Machine-learning estimates, not calculations

compound; symmetry; system; method; result
monoclinic HfO2; -; extra, interstitial lithium atom beside a fluorine interstitial; surrogate HSE06; fixed-charge binding energy (q = +1) 0.45 eV
wurtzite GaN; P63mc; one Cu atom in place of a host Ga atom adjacent to Nb substituting for Ga; ML-HSE06; neutral binding energy 4.46 eV
sapphire (Al2O3); -; Ag on the Al site next to Ca at an Al site; ML-estimated HSE06; binding energy (Fermi level at the conduction band's bottom) -0.68 eV
monoclinic ZrO2; -; nearest-neighbour pair of the Ba-on-Zr substitution and S at a site normally held by O; ML-predicted HSE06; binding energy (positive if they attract) (Ba_Zr(-2) + S_O(0) → Ba_Zr–S_O(-2)) 0.57 eV